Estimates for ideal, clean interfaces

Task: estimate the ML-estimated r²SCAN+rVV10 result for Zn₂SnO₄ (010) [spinel (110)] grown on LaYO₃ (100).
Answer: work of separation 2.2 J/m²

Q: What does ML-estimated r²SCAN+rVV10 give for TiRu (111) grown on FeNi₃ (111)?
A: The work of separation is 4.31 J/m².

Task: estimate the ML-estimated r²SCAN+rVV10 result for a TiN (001)/Ta₂Si (112) stack (remark: this method has passed no lab check, and failed one on pairs that react).
Answer: work of separation 2.74 J/m²

Task: estimate the ML-estimated r²SCAN+rVV10 result for NbIr₃ (110) grown on LuIr₂ (110).
Answer: work of separation 5.75 J/m²

Q: What does ML-estimated r²SCAN+rVV10 give for Cs (110) grown on Zr (0001)?
A: The work of separation is 0.8 J/m².

Q: What does ML-estimated r²SCAN+rVV10 give for Sn (101) grown on trigonal La₂O₃ (01-11) (remark: this method failed a lab check: work of separation)?
A: The work of separation is 0.7 J/m².

Task: estimate the ML-estimated r²SCAN+rVV10 result for Ni (100) grown on ThN (100).
Answer: work of separation 3.1 J/m²

Task: estimate the ML-estimated r²SCAN+rVV10 result for MoP (10-10) grown on Ti₃SiC₂ (0001).
Answer: work of separation 4.76 J/m²

Q: What does ML-estimated r²SCAN+rVV10 give for CoGa (110) grown on TlBr (110) (remark: this method failed a lab check: work of separation)?
A: The work of separation is 0.65 J/m².

Q: What does ML-estimated r²SCAN+rVV10 give for PdHg (111) grown on NiSi (111)?
A: The work of separation is 2.94 J/m².

Q: What does ML-estimated r²SCAN+rVV10 give for TaSe₃ (001) grown on Nb₅Te₄ (100)?
A: The work of separation is 0.94 J/m².

Q: What does ML-estimated r²SCAN+rVV10 give for CuInO₂ (11-20) grown on Ba₄Ta₂O₉ (10-10)?
A: The work of separation is 0.76 J/m².

Q: What does ML-estimated r²SCAN+rVV10 give for ScSi (001) grown on Al₆Ge₅ (10-11) (remark: this method failed a lab check: work of separation)?
A: The work of separation is 2.09 J/m².